Surrogate-model predictions

| Crystal | Theory | Remark | Result |
|---|---|---|---|
| Cmcm VB(111) on Pmc21 AlInN2(010) [wurtzite (10-10)] | ML-predicted r2SCAN+rVV10 | this method failed a lab check: work of separation | ideal work of separation (W_sep) 2.61 J m-2 |
| I-43d Y2C3(110)/Fm-3m SrF2(110) | ML-predicted r2SCAN+rVV10 | this method failed a lab check: work of separation | ideal work of separation (W_sep) 1.4 J m-2 |
| Pm-3m NiAl(110)/C2/m TaAs2(20-1) | ML-predicted r2SCAN+rVV10 | - | ideal work of separation (W_sep) 2.25 J m-2 |
| P63/mmc Ti(10-10) on I4/m Ti5Te4(100) | ML-predicted r2SCAN+rVV10 | - | ideal work of separation (W_sep) 1.94 J m-2 |
| Fm-3m CaSe(100)/Fm-3m NaCl(100) | ML-predicted r2SCAN+rVV10 | - | ideal work of separation (W_sep) 0.23 J m-2 |
| F-43m CdSe(110)/I4/mmm Rb2CaH4(001) | ML-predicted r2SCAN+rVV10 | - | ideal work of separation (W_sep) 0.36 J m-2 |
| Cmc21 MoP2(010)/Pmmn TaNi3(001) | ML-predicted r2SCAN+rVV10 | - | ideal work of separation (W_sep) 3.25 J m-2 |
| Fm-3m Al(110)/C2/m BaBiO3(010) | ML-predicted r2SCAN+rVV10 | this method failed a lab check: work of separation | ideal work of separation (W_sep) 2.83 J m-2 |
| P63/mmc Co(0001)/Fm-3m Cu(100) | ML-predicted r2SCAN+rVV10 | - | ideal work of separation (W_sep) 3.55 J m-2 |
| I4/mcm Hf2Si(001) on Pm-3m YPt3(100) | ML-predicted r2SCAN+rVV10 | - | ideal work of separation (W_sep) 6.14 J m-2 |
| Pm-3m HoTl(110) on Cmc21 Si2N2O(110) | ML-predicted r2SCAN+rVV10 | this method failed a lab check: work of separation | ideal work of separation (W_sep) 2.25 J m-2 |
| P21 Te2O5(100)/Fm-3m Li2Te(111) | ML-predicted r2SCAN+rVV10 | - | ideal work of separation (W_sep) 1.56 J m-2 |
| I4/mmm In(101) on I4/mmm NbPd3(112) | ML-predicted r2SCAN+rVV10 | - | ideal work of separation (W_sep) 2.57 J m-2 |
| I4/mmm MoSi2(001)/Fm-3m Ca(110) | ML-predicted r2SCAN+rVV10 | - | ideal work of separation (W_sep) 2.49 J m-2 |
| Pm-3m TiRe(100) on Pm-3m Ni3Si(100) | ML-predicted r2SCAN+rVV10 | - | ideal work of separation (W_sep) 5.35 J m-2 |
| Al(001) in contact with ZrSiO4(100) | ML-predicted r2SCAN+rVV10 | this method failed a lab check: a work of adhesion's change between two substrates | separation work 1.02 J m-2 |
| Fd-3m Si(100)/Pnma YCrO3(001) | ML-predicted r2SCAN+rVV10 | - | ideal work of separation (W_sep) 2.47 J m-2 |
| P63/mmc Be(0001) on Pm-3m PbTiO3(100) | ML-predicted r2SCAN+rVV10 | this method failed a lab check: work of separation | ideal work of separation (W_sep) 1.27 J m-2 |
| Fm-3m Cs2SnCl6(110)/Fm-3m Na2Te(110) | ML-predicted r2SCAN+rVV10 | - | ideal work of separation (W_sep) 0.26 J m-2 |
| P6/mmm YB2(10-11)/P42/mnm TiO2(110) | ML-predicted r2SCAN+rVV10 | this method failed a lab check: work of separation | ideal work of separation (W_sep) 2.26 J m-2 |
| Cmcm SrSn(010)/P4/mmm MnIr(110) | ML-predicted r2SCAN+rVV10 | - | ideal work of separation (W_sep) 1.94 J m-2 |
| P63/mmc Ti2AlN(0001)/Fdd2 Y3Ge5(010) | ML-predicted r2SCAN+rVV10 | - | ideal work of separation (W_sep) 3.11 J m-2 |
| P-62m Pd2Si(10-10) on P-3m1 SiTe2(01-11) | ML-predicted r2SCAN+rVV10 | - | ideal work of separation (W_sep) 1.72 J m-2 |
| P6222 NbSi2(10-10)/P42/mnm SnO2(110) | ML-predicted r2SCAN+rVV10 | this method failed a lab check: work of separation | ideal work of separation (W_sep) 2.39 J m-2 |
| Im-3m Na(110) on R32 Ni3Se2(11-20) | ML-predicted r2SCAN+rVV10 | - | ideal work of separation (W_sep) 1.43 J m-2 |
| P63/mmc K3Sb(10-10)/Pnma BaCu2S2(100) | ML-predicted r2SCAN+rVV10 | - | ideal work of separation (W_sep) 1.1 J m-2 |
| Fm-3m LaBi(100)/Fm-3m Ag(111) | ML-predicted r2SCAN+rVV10 | - | ideal work of separation (W_sep) 1.27 J m-2 |
| P63/mmc Tc(10-10)/P21212 Pd7Se4(100) | ML-predicted r2SCAN+rVV10 | - | ideal work of separation (W_sep) 3.39 J m-2 |
| F-43m CuBr(110) on Cc Cu2SiSe3(010) | ML-predicted r2SCAN+rVV10 | - | ideal work of separation (W_sep) 0.63 J m-2 |
| Pm-3m VTc(100)/I4/m Ta4N5(100) | ML-predicted r2SCAN+rVV10 | - | ideal work of separation (W_sep) 4.07 J m-2 |
| I41/amd Mo2N(100)/Fm-3m Pd(110) | ML-predicted r2SCAN+rVV10 | - | ideal work of separation (W_sep) 3.68 J m-2 |
| I4/mmm Pt2Si(101)/I4/mcm Nb5Si3(110) | ML-predicted r2SCAN+rVV10 | - | ideal work of separation (W_sep) 4.13 J m-2 |